{"formula": "H5Pt3N10", "sg": "P-1, #2", "xc": "ML-r²SCAN+rVV10", "hole mass [m_e]": 2.6}
{"formula": "Pb9H14Br6N2O4", "sg": "P21, #4", "xc": "ML-HSE", "predicted band gap [eV]": 3.1}
{"formula": "Ba2La(InO3)2Cl", "sg": "P21/m", "case": "(001) surface, from the bulk band edges", "xc": "ML-HSE", "ionization energy [eV]": 5.8}
{"formula": "ZrTe2S", "sg": "P21/m, #11", "xc": "ML-r²SCAN+rVV10", "formation energy [eV per atom]": -1.0}
{"formula": "Sc2Co5SnSi2", "sg": "P4/mbm, #127", "xc": "ML-HSE", "predicted band gap [eV]": 0.0}
{"formula": "amorphous titanium silicon scandium oxide (Ti0.49Si0.41Sc0.1O1.95)", "xc": "ML-r²SCAN", "remark": "a learned potential made the glass", "predicted gap with tail states [eV]": 3.1}
{"formula": "interface of KxAg1−xNbO3 (x = 0.5) with SrxPb1−xTiO3 (x = 0.5) (substrate: PrScO3(001))", "xc": "an ML model of a dielectric-dependent hybrid with spin–orbit coupling", "remark": "this method failed a lab check", "hole barrier from the first layer into the second [eV]": -0.5}
{"formula": "Ag4B9Se9", "sg": "P-1, #2", "case": "(010) surface plane, from the bulk band edges", "xc": "ML-r²SCAN+rVV10", "ionization energy [eV]": 5.3}
{"formula": "Zn2ScPt3Ge4", "sg": "P-4m2, #115", "xc": "ML-r²SCAN", "bulk modulus [GPa]": 128}
{"formula": "Sr4Ni", "sg": "Pm-3m, #221", "case": "neutral vacant Ni site (Va_Ni), in the nickel-rich limit", "xc": "ML-r²SCAN", "formation energy [eV]": 0.1}
{"formula": "LuCl3", "sg": "Pnma", "xc": "ML-r²SCAN", "predicted band gap [eV]": 5.1}
{"formula": "La2SbO5F", "sg": "P21/c, #14", "xc": "ML-r²SCAN", "hole mass [m_e]": 5}
{"formula": "K(110)–Mo2C(111) (ζ-Fe2N type) interface", "xc": "ML-r²SCAN+rVV10", "remark": "this method failed a lab check", "work of separation [J/m²]": 1.2}
{"formula": "GdNbO4", "sg": "Pca21, #29", "case": "neutral vacant O site (Va_O), in the oxygen-rich limit", "xc": "ML-r²SCAN", "formation energy [eV]": 6.1}
{"formula": "Tl2HgS2", "sg": "P-1", "xc": "ML-GW (G0W0@r²SCAN)", "predicted band gap [eV]": 1.8}
{"formula": "C8H8Ag2N4O5Mo", "sg": "P-1, #2", "xc": "ML-r²SCAN+rVV10", "electron effective mass [electron masses]": 6}